Machine-learning estimates, not calculations

The potassium-indium pair (K_In–Inᵢ) in CuAu-I ordered In₀.₅Ga₀.₅As [#115] (an ordered alloy) was studied in ML-predicted HSE06, where its complex binding energy for neutral pair from neutral constituents (> 0 is attractive) equals 2.32 eV. The arsenic-nitrogen pair (As_Al–Nᵢ) in α-Al₂O₃ [#167] was studied in ML-HSE06 (remark: shallow levels aren't counted), where its double donor level (2+/+) above Ev equals 2.13 eV. Within surrogate HSE06, Ca on Ga's site next to Zn on Ga's site in zinc-blende GaP [F-43m] (remark: shallow levels aren't counted) is found to have a double acceptor level (−/2−) below Ec of 1.88 eV. Within estimated HSE06, the scandium-vacancy pair (ScSi–VSi) in beta-Si₃N₄ (remark: shallow levels aren't counted) is found to have an acceptor level (0/−) above Ev of 1.25 eV. Ca on B's site next to interstitial F in cubic BAs [F-43m] was studied in estimated HSE06 (remark: shallow levels aren't counted), where its double acceptor level (−/2−) above Ev equals 1.25 eV. Within ML-estimated HSE06, Se on O's site next to interstitial N in MgO [Fm-3m] (remark: shallow levels aren't counted) is found to have a triple donor level (3+/2+) above Ev of 0.89 eV. Within estimated HSE06, the silicon-fluorine pair (Si_O–Fᵢ) in quartz (SiO₂) [#154] is found to have a complex binding energy for (Si_O–Fᵢ)[−] formed from Si_O[0] + Fᵢ[−] (> 0 is attractive) of 1.47 eV. The silver-vacancy pair (AgSi–VSi) in diamond cubic Si was studied in ML-predicted HSE06, where its complex binding energy for (Ag_Si–V_Si)[+] formed from Ag_Si[+] + V_Si[0] (> 0 is attractive) equals 3.01 eV. The tellurium-yttrium pair (TeO–YLa) in hexagonal La₂O₃ was studied in ML-HSE06, where its complex binding energy for neutral pair from neutral constituents (> 0 is attractive) equals 0.55 eV. Diffusion of molybdenum-site iron via molybdenum vacancies in bcc Mo was studied in ML-r²SCAN, where its migration barrier equals 1.45 eV. The carbon-nitrogen pair (Cᵢ–Nᵢ) in cubic Y₂O₃ [#206] was studied in ML-predicted HSE06, where its complex binding energy for (Cᵢ–Nᵢ)[2−] formed from Cᵢ[−] + Nᵢ[−] (> 0 is attractive) equals 1.03 eV. Within surrogate r²SCAN, Wᵢ diffusion in ordered crystalline ZnGaInO₄ (+1 charge state) is found to have a migration barrier of 0.91 eV.